Neural-network predictions for real and hypothetical materials.

Within ML-r2SCAN with HSE06's shift, non-crystalline Ta2O5–TeO2–SiO2 (31.6 mol% Ta2O5, 46.1 mol% TeO2, 22.4 mol% SiO2) (remark: a learned potential made the glass; this method failed a lab check) is found to have a predicted Tauc gap of 4.17 eV. ErInO3(110) [Pnma] covered by Ba5Sb4(100), coincidence cell 4 was studied in ML-r2SCAN+rVV10 (remark: this method failed a lab check), where its ideal work of separation equals 1.48 J m⁻². NaMg3(HVO4)2(VO4) in C2/c, No. 15 was studied in ML-r2SCANh (remark: without LO-TO splitting), where its maximum zone-center phonon frequency (no LO-TO splitting) equals 3063 1/cm. Within ML-r2SCAN+rVV10, cubic GeTe(111) covered by Ru(10-10) (remark: this method failed a lab check) is found to have an ideal work of separation of 2.91 J m⁻². Within ML-r2SCAN+U, Sr2PrV3O11 in P21/c is found to have an E_f of -3.03 eV/atom. Within ML-DFT-HSE06, the (01-1) surface of CuMoO4 in P-1 (from the bulk band edges) is found to have an E_vac − E_VBM of 8.50 eV. Within ML-DFT-HSE06, the Fe_Sn defect in stannite Cu2BeSnS4 (remark: further charges may be stable) is found to have a (0/+) donor level above the valence band of 0.01 eV. Within an ML model of the study of adsorption in HSE06 (starting from r2SCAN's structures), the (131) surface of YGaO3 in C2/m is found to have a HSE06 adsorption energy of CO of -0.32 eV. Within ML-r2SCAN+U, Mg12Ni3O16 in Cmcm, No. 63 (remark: without LO-TO splitting) is found to have a maximum zone-center phonon frequency (no LO-TO splitting) of 652 1/cm. The (001) surface of ZnCr4CuTe8 in P-42m was studied in ML-DFT-r2SCAN, where its E_vac − E_F equals 5.14 eV. Within ML-DFT-r2SCAN, TlHF2(110) surface in I4/mcm, No. 140 (from the bulk band edges) is found to have an E_vac − E_VBM of 6.25 eV. Within ML-r2SCAN+rVV10, Cu(001) on Mo2N(001) (anti-anatase structure) (remark: this method failed a lab check) is found to have an ideal work of separation of 3.02 J m⁻².